Estimated by a model fitted to DFT

We ran ML-r2SCAN+rVV10 on R-3m BaSiF6(10-10) on I-42m Zr3GeO8(001) and found that its work of separation (WoS) is 0.46 J/m2.
We ran ML-r2SCAN+rVV10 on a Cs (110) [Im-3m]/HfN (100) [Fm-3m] junction and found that its work of separation (WoS) is 0.36 J/m2.
When a HoTl (100) [Pm-3m]/ScB12 (100) [Fm-3m] junction is calculated with ML-r2SCAN+rVV10, the work of separation (WoS) is 3.79 J/m2.
We ran ML-r2SCAN+rVV10 on Al(111) on MgTiO3(10−14) (ilmenite structure) (remark: this method failed a lab check: a work of adhesion's change between two substrates) and found that its interfacial cleavage energy is 0.91 J/m2.
When Fe (110) on a WSi2 (110) substrate is calculated with ML-r2SCAN+rVV10 (remark: this method has passed no lab check, and failed one on pairs that react), the interfacial cleavage energy is 4.62 J/m2.
We ran ML-r2SCAN+rVV10 on a MgCu2 (100) [Fd-3m]/Co2AlSi2 (0001) [P-3m1] junction and found that its work of separation (WoS) is 2.7 J/m2.
We ran ML-r2SCAN+rVV10 on P6/mmm MgB2(10-10) on I-42d CuGaS2(110) (remark: this method failed a lab check: work of separation) and found that its work of separation (WoS) is 1.91 J/m2.
When a SrCN2 (01-12) [R-3m]/SnO2 (100) [P42/mnm] junction is calculated with ML-r2SCAN+rVV10, the work of separation (WoS) is 0.77 J/m2.
When Au(111) on MoSi-ended Mo3Si(001) (A15 structure) is calculated with ML-r2SCAN+rVV10 (remark: this method has passed no lab check, and failed one on pairs that react), the interfacial cleavage energy is 2.87 J/m2.
When Re (0001) on a Mg-terminated MgB2 (0001) substrate is calculated with ML-r2SCAN+rVV10 (remark: this method has passed no lab check, and failed one on pairs that react), the interfacial cleavage energy is 3.24 J/m2.
When a ZrIr3 (111) [Pm-3m]/MgAu (111) [Pm-3m] junction is calculated with ML-r2SCAN+rVV10, the work of separation (WoS) is 2.77 J/m2.
We ran ML-r2SCAN+rVV10 on P21/m Ir4Si5(001) on P-62m CaAgP(10-10) (remark: this method failed a lab check: work of separation) and found that its work of separation (WoS) is 2.2 J/m2.
We ran ML-r2SCAN+rVV10 on a Sn (101) [I41/amd]/NbRh3 (100) [Pm-3m] junction and found that its work of separation (WoS) is 3.65 J/m2.
When P63/mmc Ti2InN(0001) on Immm K2PtS2(011) is calculated with ML-r2SCAN+rVV10 (remark: this method failed a lab check: work of separation), the work of separation (WoS) is 2.09 J/m2.
We ran ML-r2SCAN+rVV10 on F-43m AlSb(100) on Fd-3m CoCr2O4(100) and found that its work of separation (WoS) is 2.57 J/m2.
We ran ML-r2SCAN+rVV10 on a BaMg2Sb2 (10-11) [P-3m1]/CsAgO (110) [I4/m] junction and found that its work of separation (WoS) is 0.59 J/m2.
We ran ML-r2SCAN+rVV10 on Pm-3m TaIr3(110) on Cc Cu2GeSe3(010) (remark: this method failed a lab check: work of separation) and found that its work of separation (WoS) is 3.14 J/m2.
We ran ML-r2SCAN+rVV10 on a TaIr3 (111) [Pm-3m]/YB2 (11-20) [P6/mmm] junction and found that its work of separation (WoS) is 3.74 J/m2.
When Cmcm Hf3AlN(001) on Pca21 PtGeSe(010) is calculated with ML-r2SCAN+rVV10 (remark: this method failed a lab check: work of separation), the work of separation (WoS) is 2.36 J/m2.
We ran ML-r2SCAN+rVV10 on a Bi2GeO5 (110) [Cmc21]/BaTiO3 (110) [P4mm] junction and found that its work of separation (WoS) is 1.29 J/m2.
We ran ML-r2SCAN+rVV10 on a BaAg5 (11-21) [P6/mmm]/PrMg2 (111) [Fd-3m] junction and found that its work of separation (WoS) is 1.7 J/m2.
We ran ML-r2SCAN+rVV10 on a TiO (20-1) [C2/m]/MoSi2 (110) [I4/mmm] junction and found that its work of separation (WoS) is 2.74 J/m2.
When a Cu3Ge (001) [Pmmn]/CdS (10-10) [P63mc] junction is calculated with ML-r2SCAN+rVV10 (remark: this method failed a lab check: work of separation), the work of separation (WoS) is 1.06 J/m2.
We ran ML-r2SCAN+rVV10 on a CoSi (111) [P213]/AgScO2 (0001) [R-3m] junction (remark: this method failed a lab check: work of separation) and found that its work of separation (WoS) is 2.63 J/m2.
When a WC (10-10) [P-6m2]/TaIr3 (111) [Pm-3m] junction is calculated with ML-r2SCAN+rVV10, the work of separation (WoS) is 5.01 J/m2.
When Fm-3m Ag(110) on P4/mmm MnPd(001) is calculated with ML-r2SCAN+rVV10, the work of separation (WoS) is 2.52 J/m2.
We ran ML-r2SCAN+rVV10 on I41md NbP(101) on Pnnm OsSb2(010) (remark: this method failed a lab check: work of separation) and found that its work of separation (WoS) is 2.87 J/m2.
We ran ML-r2SCAN+rVV10 on Fm-3m Ag(111) on P63/mmc Sr(10-11) and found that its work of separation (WoS) is 1.56 J/m2.
We ran ML-r2SCAN+rVV10 on R-3m MoB2(10-14) on P63/mmc CrSb(10-10) and found that its work of separation (WoS) is 1.9 J/m2.
We ran ML-r2SCAN+rVV10 on Fd-3m LaNi2(111) on I-42d ZnCN2(110) (remark: this method failed a lab check: work of separation) and found that its work of separation (WoS) is 1.32 J/m2.
When a Gd3NbO7 (100) [Cmcm]/CuI (110) [F-43m] junction is calculated with ML-r2SCAN+rVV10, the work of separation (WoS) is 0.79 J/m2.
We ran ML-r2SCAN+rVV10 on an YB2 (10-11) [P6/mmm]/Pt2Si (101) [I4/mmm] junction and found that its work of separation (WoS) is 2.79 J/m2.